Properties predicted by machine learning (not first-principles results).

| formula | space group | functional | VB spin-splitting coefficient α [eV Å] |
|---|---|---|---|
| RbBaSnAs2 | C2/m, #12 | ML-r2SCAN with spin–orbit coupling | 0.0000 |
| ZrOTe | P4/nmm, #129 | ML-r2SCAN with spin–orbit coupling | 0.0000 |
| Se8H18Ti4O6 | P21/c, #14 | ML-r2SCAN with spin–orbit coupling | 0.0000 |
| Na3PaO4 | Fmmm, #69 | ML-r2SCAN with spin–orbit coupling | 0.0000 |
| Cs2(SH)Cl | P4/nmm, #129 | ML-r2SCAN with spin–orbit coupling | 0.0000 |
| C20H22CuO4 | P-1 | ML-r2SCAN with spin–orbit coupling | 0.0000 |
| BaMnSi2O6 | Cmcm, #63 | ML-r2SCAN with spin–orbit coupling | 0.0000 |
| Rb2PbUTe4 | P2/m | ML-r2SCAN with spin–orbit coupling | 0.0000 |
| RaTa2O6 | P4/mmm, #123 | ML-r2SCAN with spin–orbit coupling | 0.0000 |
| Ca15H11N3O6 | P-1, #2 | ML-r2SCAN with spin–orbit coupling | 0.0000 |
| ScGeO2(BO3) | P-1, #2 | ML-r2SCAN with spin–orbit coupling | 0.0000 |
| RaAs2Pb16SeO21 | Pbcn, #60 | ML-r2SCAN with spin–orbit coupling | 0.0000 |
| NaSrScF6 | P-31c | ML-r2SCAN with spin–orbit coupling | 0.0000 |
| Cu2Hf2O5 | P1 | ML-r2SCAN with spin–orbit coupling | 0.1038 |
| La2(MoO4)3 | C2/c | ML-r2SCAN with spin–orbit coupling | 0.0000 |
| CeInTeRuO5 | P1, #1 | ML-r2SCAN with spin–orbit coupling | 0.1616 |
| Li4Pa3In3W2O20 | P-1, #2 | ML-r2SCAN with spin–orbit coupling | 0.0000 |
| ThO2 (thorium(IV) oxide) | C2/c, #15 | ML-r2SCAN with spin–orbit coupling | 0.0000 |
| ErSc7Se8Br8 | P4/nmm | ML-r2SCAN with spin–orbit coupling | 0.0000 |
| Ba3Ca4Zr8PbO24 | Cc, #9 | ML-r2SCAN with spin–orbit coupling | 0.0862 |
| TmTl3In7Br7F13 | C2/m, #12 | ML-r2SCAN with spin–orbit coupling | 0.0000 |
| CsTaB2O6 | Pmn21, #31 | ML-r2SCAN with spin–orbit coupling | 0.0857 |
| Rb2Cd2Po2S | C2/m | ML-r2SCAN with spin–orbit coupling | 0.0000 |
| NpP2S6 | P42/m, #84 | ML-r2SCAN with spin–orbit coupling | 0.0000 |